Estimates for ideal, clean interfaces

[ML-r2SCAN+rVV10] cubic LaPd3(100) on top of hexagonal WC(10-11): work of separation = 3.7 J/m²
[ML-r2SCAN+rVV10] CuZn(110) in contact with KCl(110) (remark: this method failed a lab check: a work of adhesion's change between two substrates): work of separation = 0.4 J/m²
[ML-r2SCAN+rVV10] hcp Os(0001) on top of orthorhombic W2C(101): work of separation = 4.9 J/m²
[ML-r2SCAN+rVV10] CsCl-type HoHg(110) on top of spinel MgSc2S4(110) (remark: this method failed a lab check: work of separation): work of separation = 1.6 J/m²
[ML-r2SCAN+rVV10] cubic ZrC(100) on top of monazite-type LaVO4(010) (remark: this method failed a lab check: work of separation): work of separation = 1.3 J/m²
[ML-r2SCAN+rVV10] α-Al(100) on top of tetragonal Pb2ZrTiO6(100) [perovskite (110)] (remark: this method failed a lab check: work of separation): work of separation = 1.8 J/m²
[ML-r2SCAN+rVV10] hexagonal Nb5N6(0001) on top of tetragonal BaAu2O4(110) (remark: this method failed a lab check: work of separation): work of separation = 3.6 J/m²
[ML-r2SCAN+rVV10] hexagonal Nb2AlC(0001) on top of palmierite-type Ba3P2O8(0001) (remark: this method failed a lab check: work of separation): work of separation = 0.4 J/m²
[ML-r2SCAN+rVV10] P-6m2 MoC(11-20) on P-6m2 TaN(11-20): work of separation = 7 J/m²
[ML-r2SCAN+rVV10] rhombohedral NiS(11-20) on top of hexagonal NbN(10-11): work of separation = 2.8 J/m²
[ML-r2SCAN+rVV10] cubic Ge(100) on top of orthorhombic SrHfO3(001): work of separation = 1.3 J/m²
[ML-r2SCAN+rVV10] cubic RuAl(111) on top of orthorhombic PdSi(011): work of separation = 5.1 J/m²
[ML-r2SCAN+rVV10] C-type Lu2O3(100) on top of anti-Ruddlesden–Popper Ca4Bi2O(001): work of separation = 1.4 J/m²
[ML-r2SCAN+rVV10] hexagonal Ho(10-10) on top of cubic Fe4N(110): work of separation = 3.5 J/m²
[ML-r2SCAN+rVV10] cubic NiAl(110) on top of β-YSF(10-10) (remark: this method failed a lab check: work of separation): work of separation = 0.5 J/m²
[ML-r2SCAN+rVV10] MAX-phase Zr2InN(0001) on top of cubic CdF2(111) (remark: this method failed a lab check: work of separation): work of separation = 2.6 J/m²